Estimates for ideal, clean interfaces

surrogate r2SCAN+rVV10 gives a rhombohedral Ni₃C(112̄3)/orthorhombic CdP₂(110) junction (remark: this method failed a lab check: work of separation) a work of separation of 2.16 J/m².

surrogate r2SCAN+rVV10 predicts that P-6m2 WN(10-10) on P6/mmm TaB2(10-11) has a work of separation of 1.76 J/m².

surrogate r2SCAN+rVV10 predicts that Fd-3m LaNi2(111) on Im-3m Mo(110) has a work of separation of 2.98 J/m².

surrogate r2SCAN+rVV10 gives Pm-3m SrTl(111) on Pm-3m TbZn(110) a work of separation of 1.59 J/m².

surrogate r2SCAN+rVV10 predicts that an orthorhombic HfGeTe₄(010)/tetragonal InGaP₂(100) [zincblende (110)] junction has a work of separation of 0.41 J/m².

surrogate r2SCAN+rVV10 predicts that a tetragonal Hf₂Si(211)/cubic Ca₃SnO(110) junction (remark: this method failed a lab check: work of separation) has a work of separation of 1.36 J/m².

surrogate r2SCAN+rVV10 gives a cubic TaC(100)/tetragonal RuO₂(100) junction a work of separation of 2.06 J/m².

surrogate r2SCAN+rVV10 predicts that an orthorhombic Ta₅B₆(010)/tetragonal MnF₂(100) junction (remark: this method failed a lab check: work of separation) has a work of separation of 1.46 J/m².

surrogate r2SCAN+rVV10 gives Immm LiC(011) on P4/nmm ThOTe(001) a work of separation of 0.29 J/m².

surrogate r2SCAN+rVV10 predicts that C2/m TaAs2(10-1) on Fm-3m Li2S(111) (remark: this method failed a lab check: work of separation) has a work of separation of 0.37 J/m².

surrogate r2SCAN+rVV10 gives a rhombohedral B₁₃C₂(0001)/rhombohedral Ba₃As₂O₈(0001) junction (remark: this method failed a lab check: work of separation) a work of separation of 2.7 J/m².

surrogate r2SCAN+rVV10 predicts that an orthorhombic GeSe(001)/orthorhombic MoO₃(100) junction has a work of separation of 0.24 J/m².

surrogate r2SCAN+rVV10 predicts that a tetragonal FePt(100)/monoclinic Co₂Al₉(001) junction has a work of separation of 4.39 J/m².

surrogate r2SCAN+rVV10 gives a cubic Co₂MnSn(111)/monoclinic SrGa₄O₇(110) junction (remark: this method failed a lab check: work of separation) a work of separation of 2.08 J/m².

surrogate r2SCAN+rVV10 predicts that Fd-3m LiGa(111) on P63/mmc Ti3Al(0001) has a work of separation of 1.9 J/m².

surrogate r2SCAN+rVV10 predicts that a cubic LiF(100)/hexagonal MnTe(101̄2) junction has a work of separation of 0.3 J/m².

surrogate r2SCAN+rVV10 gives Pm-3m ErMg(111) on Cmcm ScGe2(010) a work of separation of 2.78 J/m².

surrogate r2SCAN+rVV10 predicts that a cubic BaO(100)/tetragonal BaMoO₄(001) junction has a work of separation of 0.66 J/m².

surrogate r2SCAN+rVV10 gives a cubic ZrMo₂(111)/orthorhombic Ti₆Ge₅(110) junction a work of separation of 4.48 J/m².

surrogate r2SCAN+rVV10 predicts that a La(111)/Al-terminated aluminium diboride-structured AlB₂(0001) stack (remark: this method has passed no lab check, and failed one on pairs that react) has a work of separation of 2.43 J/m².

surrogate r2SCAN+rVV10 predicts that a tetragonal Mo₃B₂(201)/monoclinic CuAl(112̄) junction has a work of separation of 4.02 J/m².

surrogate r2SCAN+rVV10 predicts that Pm-3m VIr3(110) on Pnma CaTiO3(001) (remark: this method failed a lab check: work of separation) has a work of separation of 2.55 J/m².

surrogate r2SCAN+rVV10 gives a cubic BaSnO₃(100)/trigonal Ac₂O₃(0001) junction a work of separation of 2 J/m².

surrogate r2SCAN+rVV10 predicts that a cubic GaAs(110)/cubic PbTiO₃(110) junction has a work of separation of 1.4 J/m².

surrogate r2SCAN+rVV10 predicts that a monoclinic NdPO₄(001)/tetragonal CuAlS₂(101) junction has a work of separation of 0.8 J/m².

surrogate r2SCAN+rVV10 predicts that a tetragonal FePd(101)/orthorhombic MoO₃(100) junction (remark: this method failed a lab check: work of separation) has a work of separation of 1.15 J/m².

surrogate r2SCAN+rVV10 predicts that a tetragonal WB(001)/cubic Bi₂Ru₂O₇(100) junction has a work of separation of 1.97 J/m².

surrogate r2SCAN+rVV10 predicts that Ni(111) on W2C(101) (ζ-Fe2N structure) (remark: this method has passed no lab check, and failed one on pairs that react) has a work of separation of 4.28 J/m².

surrogate r2SCAN+rVV10 predicts that a cubic Mo₃Al₂C(110)/cubic LiBr(110) junction (remark: this method failed a lab check: work of separation) has a work of separation of 0.61 J/m².

surrogate r2SCAN+rVV10 gives Pm-3m HoMg(100) on P-4m2 Si3Ge(112) [diamond structure (110)] (remark: this method failed a lab check: work of separation) a work of separation of 3.13 J/m².

surrogate r2SCAN+rVV10 predicts that a rhombohedral NaNO₃(101̄1)/orthorhombic MgSiN₂(010) junction has a work of separation of 0.73 J/m².

surrogate r2SCAN+rVV10 predicts that a rhombohedral Ti₅Al₂C₃(0001)/hexagonal YSF(0001) junction (remark: this method failed a lab check: work of separation) has a work of separation of 1.53 J/m².